Zr₂Si/3C-SiC(001) stack
functional: ML-r2SCAN with HSE06 band edges
remark: this method failed a lab check
barrier height ΦBn: 0.5 eV